| Compound | Symmetry | System | Method | Remark | Ionization potential [eV] |
|---|---|---|---|---|---|
| Ho4O11Sc2Sn2 | P3, #143 | (10-10) face | ML-r2SCAN | 4f levels left out | 4.6 |
| Ca5F2O8Ti2 | P2_1/c, #14 | (10-2) face | ML-r2SCAN | - | 5.0 |
| Po2Ru | Pnnm, #58 | (010) face | ML-r2SCAN | - | 4.5 |
| GaGeS | P-3m1, #164 | (0001) face | ML-r2SCAN+rVV10 | - | 5.0 |
| Hf6N11ReSc | I4_122, #98 | (110) face | ML-r2SCAN | - | 4.0 |
| MgSr4Te5 | I4/mmm, #139 | (110) face | ML-r2SCAN | - | 4.7 |
| GeO4Sn2 | P4_2/mbc, #135 | (100) face | ML-r2SCAN | - | 5.0 |
| K2Pt3S4 | Fmmm, #69 | (010) face | ML-r2SCAN | - | 3.7 |
| O19Sr4Ta4V2 | C2/c, #15 | (111) face | ML-r2SCAN+rVV10 | - | 6.4 |
| CdGeIn2N4 | I-42m, #121 | (102) face | ML-r2SCAN | - | 5.3 |
| AuCa2O6Ta | P2_1/m, #11 | (210) face | ML-r2SCAN | - | 6.3 |
| BiGaTeSe | Cc | (100) surface | ML-r2SCAN+rVV10 | - | 5.0 |